Estimates from a network trained on simulations for real and hypothetical materials (not first-principles results).

| formula | space group | system | functional | remark | result |
|---|---|---|---|---|---|
| hexagonal Al₇Ga₅Mn₃Sc₃ | P6̄m2 | neutral manganese vacancy, Mn-rich | ML-r2SCAN meta-GGA | - | defect formation energy 0.95 eV |
| Al₀.₂₅Ga₀.₇₅As₀.₂₅P₀.₇₅/AlₓGa₁₋ₓAs (x = 0.3125) on a (001) GaAs substrate | - | - | ML-HSE06 + spin-orbit coupling | this method failed a lab check | hole barrier from the first layer into the second -0.18 eV |
| Cmce Ga(111)/C2/c ZnSiO₃(010) | - | - | ML-r2SCAN+rVV10 with HSE06 band edges | this method failed a lab check | electron barrier 1.60 eV |
| rhombohedral Pd₂Pt₂Ra₄SSe₂ | R3̄m | - | ML-r2SCAN+rVV10 | - | bulk modulus 56 GPa |
| hexagonal AgMg₃PdSiY₃ | P6̄ | - | ML-r2SCAN meta-GGA | - | shear modulus 32.7 GPa |
| orthorhombic MgO₅Ti₂ | Cmcm | gadolinium on the magnesium site | ML-r2SCAN with HSE06 band edges | further charges may be stable; 4f levels left out | transition level above valence band (+1/0) 4.18 eV |
| monoclinic B₂F₃Gd₃O₆ | C2/c | T = 300 K | ML-r2SCAN meta-GGA | - | isotopically pure lattice thermal conductivity 1.88 W/(m K) |
| Fm3̄m LiI(100)/Fm3̄m BaSe(100) junction | - | - | ML-r2SCAN+rVV10 | this method failed a lab check | work of separation 0.44 J/m² |
| MgCo3Se4 | P-43m | Mg migration by the interstitial mechanism, charge: 2, path: the easiest | ML-HSE06 on a learned potential's paths | - | migration barrier 0.63 eV |
| Pm3̄m BaZrO₃(100)/P3̄m1 CaCd₂Sb₂(011̄1) heterointerface, coincidence cell 2 | - | - | ML-r2SCAN+rVV10 with HSE06 band edges | - | valence offset (film less substrate) -3.73 eV |
| non-crystalline B-C-H (42 at.% C and 7 at.% H, balance B, ρ = 2.944 g/cm³) | - | - | ML-r2SCAN+rVV10 | a learned potential made the glass | formation energy 0.41 eV/atom |
| 1L-InSe contacted by Fe(100) | - | - | ML-r2SCAN+rVV10 with HSE06 band edges | this method failed a lab check | electron barrier 0.86 eV |
| (321)-oriented cubic Dy₃S surface | Pm3̄n | - | an ML model of the study of adsorption in HSE06+D4 (starting from r2SCAN's structures) | - | adsorption energy of H by HSE06+D4 -1.30 eV |
| 1L-BiOCl contacted by HfN(100) | - | - | ML-r2SCAN+rVV10 | - | unrelaxed work of separation 1.18 J/m² |
| P4̄m2 AlInAs₂(100) [zincblende (110)]/Fm3̄m KF(100) heterointerface | - | - | ML-r2SCAN+rVV10 with HSE06 band edges | - | valence offset (film less substrate) 4.56 eV |
| amorphous SiO₂/HfO₂ with a mixed-oxide dipole layer (75% Sr, 25% Dy) | - | - | ML-r2SCAN meta-GGA | a learned potential made the glass; this method failed a lab check; the HfO2 is largely crystalline | threshold shift -1.004 V |